Estimates, from a fitted model

For each compound: ML-estimated electrical resistivity [μΩ cm]; ML-estimated volume per atom [Å³]; ML-estimated total thermal conductivity [W/m·K]; ML-estimated formation enthalpy [eV/atom]
PtNiO2: 9.3 10.62 74 -0.9
Sr7Gd3O2: 214 33.7 0.95 -1.1
NdPt2Gd: 44.3 22.6 18.2 -1.1
HfCAl3: 39.0 14.78 25.0 -0.45
CeCoTi3: 113 18.64 3.84 -0.19